Within ML-r2SCAN+rVV10 with HSE06 band edges, Sb(0001) on LaScO3(100) is found to have a φ_Bn of 3.17 eV. The (0001) surface of Li2BaMg2Ge2 in R-3m was studied in ML-r2SCAN+rVV10, where its work function φ equals 1.58 eV. AuLi14Mg in Amm2, No. 38 was studied in ML-DFT-HSE06, where its estimated VBM–CBM gap equals 0.00 eV. Within ML-DFT-r2SCAN, glassy SiMgOxNy (Si:Mg = 91:9, O:N = 94:6) (remark: a learned potential made the glass) is found to have an estimated band gap including tail states of 4.27 eV.